Estimated by a model fitted to DFT

VB (111) on Mo2N (001) was studied in ML-r2SCAN+rVV10, where its work of separation equals 4.3 J/m².

Within ML-r2SCAN+rVV10, TaB (111) on RuGa2 (010) (remark: this method failed a lab check: work of separation) is found to have a work of separation of 3.4 J/m².